We used a machine-learned model to estimate what the named method would give for every value below; these are not calculations or measurements. Some random noise has been added.

Surrogate r²SCAN puts the segregation energy (final minus initial energy as the dopant leaves the semiconductor interior for the best interface site) for the iron interstitial at the interface of Ti2Pd (relaxed from COD 1522585) on Ge(110) (remark: an idealized interface) at -3.77 eV.
Within the surrogate HSE06 approximation, the binding energy E_b (neutral defects, isolated defects minus complex) for the sulfur–zirconium complex (S_O–Zr_i) in alpha-quartz SiO2 takes the value about 0.1 eV.
Surrogate r²SCAN puts the relaxed separation work (lower of the values for leaving the impurity on the film or on the substrate) for the interface between Cr(110) and tetragonal zirconia-structured HfO2(101) containing hydrogen at 0.89 monolayer coverage (remark: not checked against measurements) at about 0.5 J/m².
The binding energy (positive if they attract) (between neutral defects) for the Ca-Zr pair (Ca(Si)–Zr(i)) in diamond cubic Si (Fd-3m), according to surrogate HSE06, is 2.5 eV.
The Eb (neutral pair from neutral constituents, positive if bound) that surrogate HSE06 assigns to a pair made of an interstitial S atom and In at the Al position in AlAs is 0.4 eV.
For substitutional sulfur on the Si site at the junction of MgPd and Si(111) (remark: an idealized interface), the surrogate r²SCAN segregation energy (dopant energy at the best interface site minus that inside the semiconductor) is -1.4 eV.
Note that the surrogate HSE06 pair binding energy (neutral defects, isolated defects minus complex) for Br on O's site next to P on O's site in monoclinic HfO2 (P21/c) is 2.9 eV.
Evaluating the interstitial trapping energy (energy before capture minus energy after, neutral charge states throughout) for an extra fluorine atom between lattice sites trapped by a vacancy with three Bi on neighbouring lattice sites in diamond cubic silicon (Fd-3m) with surrogate HSE06 gives about 2.5 eV.
Note on Cl$_\text{O}$–Ti$_\text{i}$ in rutile titania: binding energy (positive if they attract) (between neutral defects) with surrogate HSE06 is -1.0 eV.
The surrogate HSE06 result for the binding energy (positive if they attract) (between neutral defects) of Cr on Hf's site next to interstitial Pd in HfO2 (Pca21) is about 5.3 eV.
In this work, the best-site segregation energy (interface minus semiconductor interior) for an extra zirconium atom between lattice sites at the interface that Ge(001) forms with Nb (bcc) (remark: an idealized interface) at the surrogate r²SCAN level is -2.61 eV.
The surrogate r²SCAN result for the segregation energy (final minus initial energy as the dopant leaves the semiconductor interior for the best interface site) of one carbon atom in place of a host Ge atom where NiAs meets Ge(001) (remark: an idealized interface) is about -0.85 eV.
Applied to carbon substituting for Ge at the Zr2Si/Ge(111) interface (remark: an idealized interface), surrogate r²SCAN gives the segregation energy (best interface site versus semiconductor bulk, negative values favour pile-up) as about -1.51 eV.
The interface segregation energy (lowest-energy interface site minus semiconductor bulk site) for tellurium on a host lattice site at the plane of contact between a-In0.9P0.1O1.6 and Si(001) (remark: an idealized interface; a learned potential made the glass), according to surrogate r²SCAN, is -1.4 eV.
